Surrogate-model predictions for materials that may not exist (not calculations):

ML-r²SCAN run on tetragonal Co3PtZr4 [P4/mmm, no. 123] finished: T_lum (film thickness 10 nm) = 26.7 %
ML-r²SCAN run on LaCd4Zn6 [P-6m2] finished: T_lum (film thickness 10 nm) = 14.6 %
ML-r²SCAN run on tetragonal PtSnAg2La [I4mm, no. 107] finished: T_lum (film thickness 10 nm) = 37.5 %
ML-r²SCAN run on rhombohedral Ge3Hf4ZrN8 [R-3m, no. 166] finished: T_lum (film thickness 10 nm) = 50.9 %
ML-r²SCAN run on monoclinic GaIn11La [C2/m, no. 12] finished: T_lum (film thickness 10 nm) = 13.3 %
ML-r²SCAN run on tetragonal Au2Mg9Ba [I4_1/amd, no. 141] finished: T_lum (film thickness 10 nm) = 26.8 %
ML-r²SCAN run on SrScPd3 [Cmcm] finished: T_lum (film thickness 10 nm) = 34.1 %
ML-r²SCAN run on orthorhombic PdNiCe [Amm2, no. 38] finished: T_lum (film thickness 10 nm) = 18.9 %